{"formula": "Ti8O2N3", "sg": "C2/m, monoclinic", "xc": "ML-PBEsol+U", "remark": "without LO-TO splitting", "highest phonon wavenumber at q = 0 (without LO–TO splitting) [cm^-1]": 603}
{"formula": "AlTa2BO8", "sg": "P1, triclinic", "xc": "ML-r2SCAN+rVV10", "shear modulus of elasticity [GPa]": 122}
{"formula": "β-Al1.25Ga0.75O3/β-Al1.5Ga0.5O3 on β-Ga2O3(001)", "xc": "an ML model of a dielectric-dependent hybrid + spin-orbit coupling", "remark": "this method failed a lab check", "band offset VBM(β-Al1.25Ga0.75O3) − VBM(β-Al1.5Ga0.5O3) [eV]": 0.09}
{"formula": "Zr3Si2 on SiGe(001)", "xc": "ML-DFT-r2SCAN", "interface energy [J/m2]": 0.78}
{"formula": "Hf8Rb3CsP12O48", "sg": "Amm2, orthorhombic", "xc": "ML-DFT-r2SCAN", "static dielectric constant": 8.5}
{"formula": "HfNiSr2S5", "sg": "P1, triclinic", "case": "temperature: 300", "xc": "ML-r2SCAN+rVV10", "isotopically pure average lattice thermal conductivity at 300 K (r2SCAN, BTE) [W/(m·K)]": 1.45}
{"formula": "FeLuSb", "sg": "P4/mmm, tetragonal", "xc": "ML-DFT-r2SCAN", "enthalpy of formation [eV atom⁻¹]": -0.50}
{"formula": "MgTlAs", "sg": "P21/m", "case": "Mg migration by the vacancy mechanism, charge: 2, path: the easiest", "xc": "ML-HSE06 on a learned potential's paths", "migration energy [eV]": 0.77}
{"formula": "(411) Al4Ir4Sr3 surface", "sg": "I-43m, cubic", "xc": "ML-DFT-r2SCAN", "surface energy σ [J/m2]": 1.34}
{"formula": "(10-2) SnLa2O5 surface", "sg": "P2_1/c, monoclinic", "xc": "ML-RPBE", "*CO adsorption energy ΔE from RPBE [eV]": -0.40}
{"formula": "SnPd3Sr3", "sg": "Cmcm, orthorhombic", "xc": "ML-r2SCAN+rVV10", "shear modulus of elasticity [GPa]": 20.5}
{"formula": "TcW2Se6", "sg": "P3m1, trigonal", "xc": "ML-r2SCAN and r2SCAN+rVV10", "electronic contribution to the dielectric constant": 12.3}
{"formula": "non-crystalline Zr0.49Al0.42Nb0.09O1.835", "xc": "ML-r2SCAN+rVV10", "remark": "a learned potential made the glass", "E [GPa]": 140}
{"formula": "Ge3S5", "sg": "C2/m, monoclinic", "xc": "ML-r2SCAN+rVV10", "hole eff. mass [m_0]": 1.54}
{"formula": "Ti(0001) on BaO-ended BaTiO3(001) (cubic perovskite structure)", "xc": "ML-r2SCAN+rVV10 with HSE06 band edges", "n-type SBH [eV]": 0.01}
{"formula": "(001) Ge5As12Se5 surface", "sg": "Pm, monoclinic", "xc": "ML-r2SCAN+rVV10", "surface energy σ [J/m2]": 0.18}
{"formula": "NbLi5O4", "sg": "P2_1/m, monoclinic", "xc": "ML-DFT-r2SCAN", "remark": "without LO-TO splitting", "highest phonon wavenumber at q = 0 (without LO–TO splitting) [cm^-1]": 712}
{"formula": "GeSe", "sg": "Pnma", "case": "(101) surface", "xc": "ML-r2SCAN+D4", "valence band maximum below the vacuum level [eV]": 5.04}
{"formula": "NiHfScSi2", "sg": "P-1, triclinic", "xc": "ML-DFT-r2SCAN", "shear modulus of elasticity [GPa]": 90}
{"formula": "amorphous Al85Zr8La7 oxide", "xc": "ML-r2SCAN+rVV10", "remark": "a learned potential made the glass", "formation energy relative to the pure elements [eV atom⁻¹]": -3.31}
{"formula": "Dy2Sb3Si2", "sg": "C2/m, monoclinic", "xc": "ML-DFT-r2SCAN", "electron-phonon resistivity at 300 K [uOhm cm]": 34.2}
{"formula": "TiSc2Na3S6", "sg": "P2_12_12_1, orthorhombic", "xc": "ML-DFT-r2SCAN", "shear modulus of elasticity [GPa]": 33.9}
{"formula": "Sn2SiO4", "sg": "P-1", "xc": "ML-DFT-HSE06", "predicted energy gap [eV]": 2.64}
{"formula": "non-crystalline Si0.16As0.53Te0.31", "xc": "ML-DFT-r2SCAN", "remark": "a learned potential made the glass", "low-frequency dielectric constant": 15.6}